| crystal | functional | remark | result |
|---|---|---|---|
| Fm3̄m HfO₂(111)/Pnma GdAlO₃(110) stack | ML-r2SCAN+rVV10 with HSE06 band edges | 4f levels left out | VBO (HfO₂ − GdAlO₃) 0.55 eV |
| Pna2₁ ZnSiN₂(010)/Fdd2 PtF₄(100) stack | ML-r2SCAN+rVV10 with HSE06 band edges | - | VBO (ZnSiN₂ − PtF₄) 0.29 eV |
| Fm3̄m KI(100)/P4̄3m Cu₃VS₄(110) stack | ML-r2SCAN+rVV10 with HSE06 band edges | - | VBO (KI − Cu₃VS₄) -1.39 eV |
| F-43m ZnSe(110) on Ia-3 Lu2O3(100) | ML-r2SCAN+rVV10 with HSE06 band edges | - | VBO (ZnSe − Lu₂O₃) 1.86 eV |
| Fm3̄m GeTe(110)/P3̄m1 MgCl₂(0001) stack | ML-r2SCAN+rVV10 with HSE06 band edges | - | VBO (GeTe − MgCl₂) 4.51 eV |
| P4₂/mmc PtS(112)/P6₃/mmc MoSe₂(0001) stack | ML-r2SCAN+rVV10 with HSE06 band edges | - | VBO (PtS − MoSe₂) 0.07 eV |
| Fddd Sc₂S₃(001)/F4̄3m ZnSe(100) stack | ML-r2SCAN+rVV10 with HSE06 band edges | - | VBO (Sc₂S₃ − ZnSe) -0.58 eV |
| Fm-3m KBr(100) on R3m InSe(0001) | ML-r2SCAN+rVV10 with HSE06 band edges | - | VBO (KBr − InSe) -1.04 eV |
| Cm ScAl₃N₄(010) [wurtzite (11-20)]/Fm3̄m SrSe(100) stack | ML-r2SCAN+rVV10 with HSE06 band edges | - | VBO (ScAl₃N₄ − SrSe) -0.88 eV |
| Cmce FeSi₂(110)/P6₃mc CdS(0001)A stack | ML-r2SCAN+rVV10 with HSE06 band edges | - | VBO (FeSi₂ − CdS) 1.30 eV |
| Fm3̄m CaO(100)/Fd3̄m Si(110) stack, coincidence cell 3 | ML-r2SCAN+rVV10 with HSE06 band edges | - | VBO (CaO − Si) -2.81 eV |
| P63mc InN(10-10) on Fm-3m SrS(100) | ML-r2SCAN+rVV10 with HSE06 band edges | - | VBO (InN − SrS) 0.54 eV |
| Pnma BaBr₂(001)/I4̄2m Cu₂HgGeS₄(001) stack | ML-r2SCAN+rVV10 with HSE06 band edges | - | VBO (BaBr₂ − Cu₂HgGeS₄) -1.56 eV |
| P3̄m1 CaMg₂N₂(0001)/P4̄m2 BGaSb₂(001) [zincblende (100)] stack | ML-r2SCAN+rVV10 with HSE06 band edges | - | VBO (CaMg₂N₂ − BGaSb₂) -1.12 eV |
| R3̄m Bi₂Se₃(0001)/R3̄m Bi₂Te₃(0001) stack | ML-r2SCAN+rVV10 with HSE06 band edges | - | VBO (Bi₂Se₃ − Bi₂Te₃) -0.38 eV |
| I4₁/a ZrGeO₄(001)/Pm3̄m BaSnO₃(100) stack | ML-r2SCAN+rVV10 with HSE06 band edges | - | VBO (ZrGeO₄ − BaSnO₃) -1.05 eV |
| Fm-3m MnS(100) on P-3m1 CaMg2Bi2(01-11), fit 2 | ML-r2SCAN+rVV10 with HSE06 band edges | - | VBO (MnS − CaMg₂Bi₂) -1.87 eV |
| P6₃/mmc GaS(0001)/F4̄3m BeS(111)A stack, coincidence cell 3 | ML-r2SCAN+rVV10 with HSE06 band edges | - | VBO (GaS − BeS) -0.43 eV |
| Cmcm CaPtO3(011) on F-43m AlAs(110) | ML-r2SCAN+rVV10 with HSE06 band edges | - | VBO (CaPtO₃ − AlAs) -0.63 eV |
| Fm3̄m GeTe(110)/P3̄m1 Ba₃MgNb₂O₉(112̄0) stack | ML-r2SCAN+rVV10 with HSE06 band edges | - | VBO (GeTe − Ba₃MgNb₂O₉) 3.76 eV |
| Fm3̄m RbCl(100)/F4̄3m CdS(110) stack | ML-r2SCAN+rVV10 with HSE06 band edges | - | VBO (RbCl − CdS) -1.82 eV |
| R3̄m KNdS₂(101̄4)/Pn3̄m Cu₂O(111) stack, coincidence cell 2 | ML-r2SCAN+rVV10 with HSE06 band edges | 4f levels left out | VBO (KNdS₂ − Cu₂O) -1.00 eV |
| Pnma Ca3AsN(100) on Fd-3m C(100) | ML-r2SCAN+rVV10 with HSE06 band edges | - | VBO (Ca₃AsN − C) 1.41 eV |
| R-3m RbLaO2(0001) on R-3c Al2O3(01-12) | ML-r2SCAN+rVV10 with HSE06 band edges | - | VBO (RbLaO₂ − Al₂O₃) 5.62 eV |